Estimates, from a fitted model

# ML-estimated band gap [electronvolts]; ML-estimated shear modulus [gigapascals]; ML-estimated average atomic volume [Å³]; ML-estimated formation enthalpy per atom [eV per atom]
EuCd₀.₉₅Mg₀.₀₅Sb is 0.53 23.4 29.5 -0.82
SrAlAgSe₃ is 2.47 22.6 24.9 -1.30
Li₂Mn₃(SeO₃)₄ is 4.22 23.6 13.69 -1.54
Ba₃Al₁.₉₅Ga₀.₀₅WO₉ [P3̄m1] is 3.61 80 13.04 -3.16
KP3S2O12 is 6.22 16.3 13.94 -1.98
Ba₄Ti₀.₆Pt₂.₄O₁₀ is 2.06 40.0 15.21 -2.21
Ag₂In₂SeS₃ [C2] is 1.76 15.2 24.8 -0.51
Ba₄Zn₂InAs₅ is 0.72 27.2 28.7 -0.99